# A fitted model's guesses

Crystal & Symmetry & System & Method & Heat of solution with respect to the pure elemental solute [eV] \\
\hline
Zr & P6$_3$/mmc, #194 & dilute limit of Ni doping & ML-r2SCAN & 0.60 \\
Bi & R$\bar{3}$m, #166 & dilute limit of Mn doping & ML-r2SCAN+rVV10 & 1.04 \\
W & Pm$\bar{3}$n, #223 & dilute limit of Al doping & ML-r2SCAN & 0.01 \\
Ti & P6$_3$/mmc, #194 & dilute limit of In doping & ML-r2SCAN & -0.63 \\